## NaCl-type NaH(100)/tetragonal GeO2(110) heterostructure
ML-r2SCAN+rVV10 with HSE06 band edges results
valence band offset of NaH with respect to GeO2: 2.81 eV

## InxGa1−xSb (x = 0.25)/AlAs1−xSbx (x = 0.875), strained to GaSb (001)
ML-HSE06 + spin-orbit coupling results
remark: this method failed a lab check
valence band offset of In0.25Ga0.75Sb with respect to AlAs0.125Sb0.875: 0.60 eV